Estimated by a model fitted to DFT

Formula, Space group, System, Method, Remark, Result
wurtzite gallium(III) nitride, -, Ga vacancy next to a W dopant on a Ga site (V(Ga)–W(Ga)), ML-predicted hybrid DFT (HSE06), shallow levels aren't counted, transition level below conduction band (+1/0) 2.06 eV
diamond cubic Si, Fd-3m, interstitial Cl next to interstitial Mn, surrogate hybrid DFT (HSE06), shallow levels aren't counted, transition level below conduction band (+2/+1) 0.63 eV
orthorhombic hafnium dioxide, Pca21, N dopant on an O site next to a N dopant on an O site (N(O)–N(O)), surrogate hybrid DFT (HSE06), shallow levels aren't counted, transition level below conduction band (+2/+1) 3.59 eV